Estimated by a model fitted to DFT

When Ti on Hf's site next to interstitial Be in monoclinic HfO2 (space group P21/c) is calculated with ML-HSE06 (remark: shallow levels aren't counted), the (+/0) defect level above the top of the valence band is 4.53 eV.
We ran estimated HSE06 on the P_Ga–Cl_i pair in ZB GaAs (remark: shallow levels aren't counted) and found that its (+/-) defect level above the top of the valence band is 1 eV.
We ran surrogate HSE06 on an interstitial iron atom adjacent to an interstitial vanadium atom in α-Al2O3 (remark: shallow levels aren't counted) and found that its (3+/2+) defect level above the top of the valence band is 3.52 eV.
We ran ML-estimated HSE06 on the Li_Ga–Sb_Ga pair in monoclinic Ga2O3 (remark: shallow levels aren't counted) and found that its (2+/+) defect level above the top of the valence band is 0.71 eV.